| formula | space group | case | functional | remark | result |
|---|---|---|---|---|---|
| Zn(NO3)2 (zinc dinitrate) | No. 127 | (101) surface plane | ML-r²SCAN+U+rVV10 | - | ionization potential 7.68 eV |
| MnHfF6 | No. 148 | at 300 K | ML-r²SCAN+U | - | isotopically pure lattice thermal conductivity 1.84 W/(m K) |
| Pd(001) deposited on Al2O3(01−12) (corundum type) | - | - | ML-r²SCAN+rVV10 with HSE06 band edges | - | electron barrier 4.65 eV |
| amorphous 66.7SiO2·33.3P2O5 | - | - | ML-r²SCAN+rVV10 | a learned potential made the glass | density 2.40 g/cm³ |
| (130)-oriented TaRhPd surface | No. 63 | - | ML-RPBE | - | adsorption energy of S by RPBE -2.20 eV |
| La2In2Ga3Sn2Ir4Au | P-3m1 | - | ML-r²SCAN | - | predicted band gap 0.00 eV |
| Fd-3m Ge(111) on Fm-3m ZrN(100) | - | - | ML-r²SCAN+rVV10 | this method failed a lab check | work of separation 1.84 J/m² |
| Zr (zirconium) | No. 194 | single selenium impurity atom | ML-r²SCAN | - | heat of solution from its element -1.16 eV |
| BL FeBi2Se4 | - | - | ML-r²SCAN+rVV10 | this method failed a lab check | work of separation 0.303 J/m² |
| PbGaFCl2 | No. 11 | - | ML-r²SCAN+rVV10 | - | hole mass 1.83 m_e |
| YNi3/4H-SiC(000-1) interface | - | - | ML-r²SCAN | - | interface energy 1.05 J/m² |
| MgMn2F6 | No. 136 | interstitial F diffusion, ion charge: 1, path: the easiest | ML-HSE06 on a learned potential's paths | - | migration barrier 0.10 eV |